Estimates for ideal, clean interfaces

- cubic ScAl3(100) grown on cubic Nb3Sn(100): ML-estimated r²SCAN+rVV10 ideal work of separation (W_sep) 3.63 J/m²
- hexagonal NbN(10-10) grown on cubic BaMoO3(100): ML-estimated r²SCAN+rVV10 ideal work of separation (W_sep) 2.34 J/m²
- hexagonal Ti(10-10) grown on hexagonal MoN(10-10): ML-estimated r²SCAN+rVV10 ideal work of separation (W_sep) 4.95 J/m²
- cubic NiSi2(111) grown on cubic TbNiSb(100): ML-estimated r²SCAN+rVV10 (remark: this method failed a lab check: work of separation) ideal work of separation (W_sep) 2.02 J/m²
- Fd-3m YIr2(110) on Fm-3m Na2Se(110): ML-estimated r²SCAN+rVV10 (remark: this method failed a lab check: work of separation) ideal work of separation (W_sep) 1.33 J/m²
- cubic K2S(111) grown on cubic CdF2(111): ML-estimated r²SCAN+rVV10 ideal work of separation (W_sep) 0.35 J/m²
- rhombohedral PtCoO2(01-12) grown on cubic BaF2(110): ML-estimated r²SCAN+rVV10 (remark: this method failed a lab check: work of separation) ideal work of separation (W_sep) 0.75 J/m²
- cubic C(100) grown on hexagonal ZnS(0001)A [4H polytype]: ML-estimated r²SCAN+rVV10 ideal work of separation (W_sep) 2.61 J/m²
- interface between Ce(111) and WC-terminated ζ-Fe2N-structured W2C(110): ML-estimated r²SCAN+rVV10 (remark: this method has passed no lab check, and failed one on pairs that react) separation work 4.27 J/m²
- hexagonal TaSi2(10-10) grown on monoclinic HfTe3(001): ML-estimated r²SCAN+rVV10 ideal work of separation (W_sep) 1.49 J/m²
- cubic ScAl3(100) grown on rhombohedral AgScO2(01-12): ML-estimated r²SCAN+rVV10 (remark: this method failed a lab check: work of separation) ideal work of separation (W_sep) 2.11 J/m²
- cubic VN(100) grown on cubic Ir2P(100): ML-estimated r²SCAN+rVV10 ideal work of separation (W_sep) 3.22 J/m²